Estimates for ideal, clean interfaces

Cmcm ZrSi2(010) on P-62m TaN(10-11) was studied in surrogate r²SCAN+rVV10, where its work of separation W_sep equals 3.54 J m⁻². Within surrogate r²SCAN+rVV10, the P63/mmc CrSb (0001)/F-43m ZnTe (111)B interface (remark: this method failed a lab check: work of separation) is found to have a work of separation W_sep of 1.07 J m⁻². the R-3m MgCN2 (01-12)/R-3c Ga2O3 (10-11) interface was studied in surrogate r²SCAN+rVV10, where its work of separation W_sep equals 0.88 J m⁻². the P63/mmc MnSb (10-10)/I-42d AgInS2 (110) interface was studied in surrogate r²SCAN+rVV10 (remark: this method failed a lab check: work of separation), where its work of separation W_sep equals 1.18 J m⁻². Rh (001)/Fe2P-type Pd2Si (10−11) was studied in surrogate r²SCAN+rVV10 (remark: this method has passed no lab check, and failed one on pairs that react), where its work of separation W_sep equals 3.8 J m⁻². Within surrogate r²SCAN+rVV10, the P-3m1 Co2AlSi2 (0001)/P-6m2 WN (10-12) interface is found to have a work of separation W_sep of 3.78 J m⁻². the P63/mmc NiSb (10-11)/I4/mmm Ba2SnO4 (001) interface was studied in surrogate r²SCAN+rVV10 (remark: this method failed a lab check: work of separation), where its work of separation W_sep equals 0.94 J m⁻². the Fm-3m TbTe (100)/P-4m2 AlInAs2 (112) [zincblende (110)] interface was studied in surrogate r²SCAN+rVV10 (remark: this method failed a lab check: work of separation), where its work of separation W_sep equals 0.76 J m⁻².